At the ML-r²SCAN+rVV10 level, P6/mmm SrPd5(0001) on Fm-3m LaTe(100) (remark: this method failed a lab check) shows a work per unit area to separate the interface into two free surfaces of 2.79 J/m2. According to ML-r²SCAN+rVV10, a NiAs-type RhTe (10-10)/cubic InP (111)B junction, fit 2 (remark: this method failed a lab check) has a work per unit area to separate the interface into two free surfaces of 1.14 J/m2. According to ML-r²SCAN+rVV10, a hexagonal CdS (10-10)/trigonal Pr₂O₂Se (0001) junction (remark: this method failed a lab check) has a work per unit area to separate the interface into two free surfaces of 0.63 J/m2. At the ML-r²SCAN+rVV10 level, a tetragonal W₂B (101)/cubic ScF₃ (100) junction (remark: this method failed a lab check) shows a work per unit area to separate the interface into two free surfaces of 0.92 J/m2. According to ML-r²SCAN+rVV10, a cubic CoSi₂ (110)/orthorhombic Rh₂S₃ (100) junction (remark: this method failed a lab check) has a work per unit area to separate the interface into two free surfaces of 2.03 J/m2. According to ML-r²SCAN+rVV10, a WC-type MoP (10-10)/orthorhombic SrHfO₃ (001) junction (remark: this method failed a lab check) has a work per unit area to separate the interface into two free surfaces of 1.40 J/m2. At the ML-r²SCAN+rVV10 level, a cubic K₂Se (110)/cubic InSb (110) junction (remark: this method failed a lab check) shows a work per unit area to separate the interface into two free surfaces of 0.58 J/m2. According to ML-r²SCAN+rVV10, a C15 ScNi₂ (100)/cubic TaN (100) junction, fit 2 (remark: this method failed a lab check) has a work per unit area to separate the interface into two free surfaces of 2.93 J/m2. At the ML-r²SCAN+rVV10 level, an orthorhombic PtSi (011)/monoclinic AlGa₃N₄ (010) [wurtzite (11-20)] junction (remark: this method failed a lab check) shows a work per unit area to separate the interface into two free surfaces of 2.08 J/m2. At the ML-r²SCAN+rVV10 level, R3m NiS(02-21) on Pm-3m Ca3BiN(110) (remark: this method failed a lab check) shows a work per unit area to separate the interface into two free surfaces of 1.30 J/m2. According to ML-r²SCAN+rVV10, a tetragonal Y₂BiO₂ (103)/hexagonal Ru (10-11) junction, fit 3 (remark: this method failed a lab check) has a work per unit area to separate the interface into two free surfaces of 2.33 J/m2. According to ML-r²SCAN+rVV10, R-3c Cr2O3(01-12) on Cc Ga2Se3(010) (remark: this method failed a lab check) has a work per unit area to separate the interface into two free surfaces of 0.81 J/m2. According to ML-r²SCAN+rVV10, P21/c La2SiO5(100) on Fm-3m Na2Te(111) (remark: this method failed a lab check) has a work per unit area to separate the interface into two free surfaces of 0.73 J/m2. At the ML-r²SCAN+rVV10 level, an antifluorite Na₂O (111)/orthorhombic SnS (100) junction (remark: this method failed a lab check) shows a work per unit area to separate the interface into two free surfaces of 0.45 J/m2. According to ML-r²SCAN+rVV10, R-3m PdCoO2(0001) on P42/nmc ZrO2(001) (remark: this method failed a lab check) has a work per unit area to separate the interface into two free surfaces of 2.33 J/m2. According to ML-r²SCAN+rVV10, P4/mmm NbRu(111) on I-42d CuGaSe2(101) (remark: this method failed a lab check) has a work per unit area to separate the interface into two free surfaces of 2.62 J/m2. According to ML-r²SCAN+rVV10, a rhombohedral MoS₂ (0001)/hexagonal Ru (0001) junction (remark: this method failed a lab check) has a work per unit area to separate the interface into two free surfaces of 1.67 J/m2. According to ML-r²SCAN+rVV10, a tetragonal VNi₃ (001)/tetragonal Ni₃P (110) junction (remark: this method failed a lab check) has a work per unit area to separate the interface into two free surfaces of 4.18 J/m2. At the ML-r²SCAN+rVV10 level, a rhombohedral YOF (0001)/monoclinic LaVO₄ (010) junction, fit 2 (remark: this method failed a lab check) shows a work per unit area to separate the interface into two free surfaces of 0.81 J/m2. At the ML-r²SCAN+rVV10 level, a rock-salt KF (100)/α-Li₃N (10-10) junction (remark: this method failed a lab check) shows a work per unit area to separate the interface into two free surfaces of 0.51 J/m2. According to ML-r²SCAN+rVV10, I4/mmm In(101) on C2221 Y3TaO7(100) (remark: this method failed a lab check) has a work per unit area to separate the interface into two free surfaces of 0.90 J/m2. According to ML-r²SCAN+rVV10, a cubic MgAu (110)/monoclinic BiVO₄ (010) junction (remark: this method failed a lab check) has a work per unit area to separate the interface into two free surfaces of 1.21 J/m2. According to ML-r²SCAN+rVV10, a tetragonal YB₄ (100)/rhombohedral BaTiO₃ (11-20) junction (remark: this method failed a lab check) has a work per unit area to separate the interface into two free surfaces of 1.97 J/m2. At the ML-r²SCAN+rVV10 level, a cubic ScN (100)/tetragonal ZnGeP₂ (110) junction (remark: this method failed a lab check) shows a work per unit area to separate the interface into two free surfaces of 0.75 J/m2. At the ML-r²SCAN+rVV10 level, an oP₁₀-CrB₄ (001)/trigonal AgScSe₂ (10-12) junction (remark: this method failed a lab check) shows a work per unit area to separate the interface into two free surfaces of 1.62 J/m2. At the ML-r²SCAN+rVV10 level, a cubic Ca₃SnO (110)/chalcopyrite MgGeP₂ (101) junction (remark: this method failed a lab check) shows a work per unit area to separate the interface into two free surfaces of 1.41 J/m2. At the ML-r²SCAN+rVV10 level, Pmn21 AgCu2PS4(110) on Fm-3m Rb2Te(111) (remark: this method failed a lab check) shows a work per unit area to separate the interface into two free surfaces of 0.32 J/m2. According to ML-r²SCAN+rVV10, Fm-3m MgSe(100) on Fd-3m ZrW2(111) (remark: this method failed a lab check) has a work per unit area to separate the interface into two free surfaces of 2.16 J/m2. At the ML-r²SCAN+rVV10 level, a rhombohedral BaNiF₆ (10-10)/tetragonal AgGaS₂ (110) junction (remark: this method failed a lab check) shows a work per unit area to separate the interface into two free surfaces of 0.60 J/m2. At the ML-r²SCAN+rVV10 level, a monoclinic Cu₂SiSe₃ (010)/orthorhombic BaAu₂P₄ (001) junction (remark: this method failed a lab check) shows a work per unit area to separate the interface into two free surfaces of 0.83 J/m2. At the ML-r²SCAN+rVV10 level, Pm-3m NbIr3(111) on R-3c CaCO3(10-14) (remark: this method failed a lab check) shows a work per unit area to separate the interface into two free surfaces of 1.05 J/m2. According to ML-r²SCAN+rVV10, an orthorhombic ZnGeN₂ (010)/tetragonal BiOF (001) junction (remark: this method failed a lab check) has a work per unit area to separate the interface into two free surfaces of 1.34 J/m2.